Estimated by a model fitted to DFT

hexagonal NbSi2(10-10) deposited on scheelite-type CaZnF4(101)
functional: ML-estimated r2SCAN+rVV10
remark: this method failed a lab check: work of separation
separation work: 1.67 J/m²

cubic V3Sb(100) deposited on hexagonal PdTe(10-10)
functional: ML-estimated r2SCAN+rVV10
separation work: 2.56 J/m²

bcc Nb(100) deposited on tetragonal Ba2CaWO6(110)
functional: ML-estimated r2SCAN+rVV10
remark: this method failed a lab check: work of separation
separation work: 2.36 J/m²

P4/mcc NbTe4(110) on P63/mmc Be(0001)
functional: ML-estimated r2SCAN+rVV10
separation work: 0.53 J/m²

Fm-3m LaH2(111) on I4122 CdAs2(100)
functional: ML-estimated r2SCAN+rVV10
remark: this method failed a lab check: work of separation
separation work: 1.44 J/m²

rhombohedral RbLaO2(10-14) deposited on trigonal AgScSe2(10-14)
functional: ML-estimated r2SCAN+rVV10
separation work: 1.04 J/m²

hexagonal C(0001) deposited on tetragonal Cr5B3(101)
functional: ML-estimated r2SCAN+rVV10
separation work: 0.69 J/m²

tetragonal CoSn2(101) deposited on cubic Ag3PO4(110)
functional: ML-estimated r2SCAN+rVV10
remark: this method failed a lab check: work of separation
separation work: 1.45 J/m²

rhombohedral Bi(0001) deposited on cubic CoSi2(110)
functional: ML-estimated r2SCAN+rVV10
separation work: 1.06 J/m²

tetragonal ZrSiS(001) deposited on tetragonal Fe2B(101)
functional: ML-estimated r2SCAN+rVV10
separation work: 1.32 J/m²

C49 ZrSi2(010) deposited on rhombohedral PrAlO3(01-12)
functional: ML-estimated r2SCAN+rVV10
remark: this method failed a lab check: work of separation
separation work: 2 J/m²

Pm-3m PaIr3(110) on I-42d ZnSnAs2(110)
functional: ML-estimated r2SCAN+rVV10
remark: this method failed a lab check: work of separation
separation work: 3.45 J/m²

orthorhombic NbB(010) deposited on monoclinic Ag2SiS3(001)
functional: ML-estimated r2SCAN+rVV10
remark: this method failed a lab check: work of separation
separation work: 2.11 J/m²

Fm-3m ThP(100) on Fd-3m MgAl2O4(100)
functional: ML-estimated r2SCAN+rVV10
remark: this method failed a lab check: work of separation
separation work: 1.94 J/m²

F-43m HoAuSn(110) on P3221 SiO2(10-10)
functional: ML-estimated r2SCAN+rVV10
separation work: 2.67 J/m²

tetragonal NbP(103) deposited on tetragonal Tb2O2Te(101)
functional: ML-estimated r2SCAN+rVV10
remark: this method failed a lab check: work of separation
separation work: 1.11 J/m²